Estimates for ideal, clean interfaces

| crystal | functional | remark | result |
|---|---|---|---|
| orthorhombic perovskite-type LaScO3(010) covered by CuPd(110) | ML-estimated r2SCAN+rVV10 | this method failed a lab check: a work of adhesion's change between two substrates | interface separation energy 1.37 J m⁻² |
| cubic SrO(100) on an orthorhombic InBr(010) substrate | ML-estimated r2SCAN+rVV10 | - | work of separation per unit area 0.41 J m⁻² |
| cubic ZrIr3(111) on a cubic Rb2S(111) substrate | ML-estimated r2SCAN+rVV10 | this method failed a lab check: work of separation | work of separation per unit area 1.1 J m⁻² |
| V(110) on B-ended NbB2(0001) (aluminium diboride structure) | ML-estimated r2SCAN+rVV10 | this method has passed no lab check, and failed one on pairs that react | interface separation energy 6.03 J m⁻² |